Rough figures, taken from calculations and perturbed at random.

The entry for N on O's site next to Si on Al's site in α-Al2O3 (R-3c) records the approximate HSE06 binding energy Eb ((N_{O}-Si_{Al})⁰ from N_{O}⁻¹ + Si_{Al}⁺¹, positive = bound) as 0.98 eV.
In the approximate r²SCAN description of the N–Ca complex (NO–CaY) in cubic Y2O3 (Ia-3), the binding energy Eb ((Ca_{Y}-N_{O})⁺¹ from Ca_{Y}⁻¹ + N_{O}⁺², positive = bound) is 0.55 eV.
Applied to the Zr–Si complex (ZrGa–SiGa) in monoclinic Ga2O3, approximate HSE06 gives the binding energy Eb (Fermi level in the middle of the gap, positive = bound) as -0.21 eV.
Note on Al on Ge's site next to F on O's site in rutile GeO2 (P42/mnm): binding energy Eb ((Al_{Ge}-F_{O})⁰ from Al_{Ge}⁻¹ + F_{O}⁺¹, positive = bound) with approximate HSE06 is 0.88 eV.
For the binding energy Eb (Fermi level at the conduction band minimum, positive = bound) for the Mn–Ge complex (MnGa–GeGa) in wurtzite GaN (P6_3mc), the approximate HSE06 value is 0.3 eV.
What does approximate HSE06 give for the binding energy Eb (Fermi level at the host's own trapped hole's level, positive = bound) of the H–vacancy complex (H_{i}–V_{O}) in anatase TiO2 (I4_1/amd)? about 0.03 eV.
The binding energy Eb ((Cl_{O}-N_{O})⁺⁶ from Cl_{O}⁺¹ + N_{O}⁺⁵, positive = bound) obtained with approximate PBE0 for the N–Cl complex (NO–ClO) in monoclinic ZrO2 (remark: Cl_O–N_O(+6) may not be converged) is about -0.46 eV.
